Estimates, from a fitted model

Each compound, then its ML-estimated band gap [electronvolts]
Fe2.61Ga0.39O4, 1.79
Pbca BeSb, 0.71
Zn0.25Mg0.75WO4, 4.08
P63mc Be0.29Zn0.71O, 4.17
Ga0.54In0.46As0.113Sb0.887, 0.37
CsDyCdS3, 3.20
Ga7InP8, 2.24
Fdd2 NaScGe2S6, 2.51